Neural-network predictions for real and hypothetical materials (not calculations):

| compound | symmetry | functional | result |
|---|---|---|---|
| CaHfGe (calcium hafnium germanide) | Cm | ML-DFT (r2SCAN) | CIELAB lightness L* 72.8 |
| Ca<sub>5</sub>Pt<sub>4</sub>O<sub>13</sub> (calcium platinum oxide) | Cmc2<sub>1</sub> | ML-r2SCAN, of the electrons alone, at long wavelengths | double refraction 0.311 |